All values below are estimates from a machine-learned model of what the named method would give, not calculations or measurements. Some random noise has been added.

ML-predicted r2SCAN dopant segregation energy (best interface site relative to the semiconductor interior, negative if the interface is preferred) for an extra W atom between lattice sites where Lu meets Si(110) (remark: an idealized interface): -3.39 eV.
Modelling the NbC/SiGe(110) heterointerface hosting P substituting for Si (remark: an idealized interface) with ML-predicted r2SCAN, one finds that the bulk-to-interface transfer energy (dopant energy at the best interface site minus that in the semiconductor) is about -1.8 eV.
For a substitutional C atom at the plane of contact between Pt$_3$In (relaxed from COD 9009698) and Si(100) (remark: an idealized interface), the ML-predicted r2SCAN interface segregation energy is -1.2 eV.
ML-predicted r2SCAN puts the energy of segregation (dopant at the optimal interface site minus dopant in the semiconductor) for interstitial Pt placed at the Fe$_3$Si-on-Si(111) interface (remark: an idealized interface) at -2.5 eV.
In the ML-predicted r2SCAN description of B occupying one Ge site at the interface that Ge(100) forms with a-Lu$_2$O$_3$ (remark: an idealized interface; a learned potential made the glass), the dopant segregation energy is about -1.85 eV.
For a system consisting of P at a site normally held by Si at the boundary between Si(111) and a film of Li (remark: an idealized interface), the ML-predicted r2SCAN dopant segregation energy is -1.2 eV.
Checked the ML-predicted r2SCAN dopant segregation energy (best interface site relative to the semiconductor interior, negative if the interface is preferred) for a single Ga atom replacing Si at the Si(100) face beneath a layer of HfSn (remark: an idealized interface) and got -1.0 eV.
For interstitial N where HfRh$_3$ meets Si(111) (remark: an idealized interface), ML-predicted r2SCAN gives the segregation energy (final minus initial energy as the dopant leaves the semiconductor interior for the best interface site) as -2.0 eV.
ML-predicted r2SCAN | H at an interstitial site at the plane of contact between PdGe and Ge(111) (remark: an idealized interface) | segregation energy | -1.70 eV
Using ML-predicted r2SCAN, we find that the best-site segregation energy (interface minus semiconductor interior) for the S_i defect sitting between the LaCu$_2$ film and the Ge(110) surface (remark: an idealized interface) is -3.8 eV.
Here the best-site segregation energy (interface minus semiconductor interior) for an interstitial Pt atom at an interface site in the Mo (bcc)/Ge(111) stack (remark: an idealized interface) is given by ML-predicted r2SCAN as -2.7 eV.
Density functional theory with ML-predicted r2SCAN puts the segregation energy per atom (most stable interface position minus a position inside the semiconductor) for the Mn_i defect at the buried interface of V$_3$Ge (relaxed from COD 1538974)-covered SiGe(100) (remark: an idealized interface) at -2.52 eV.
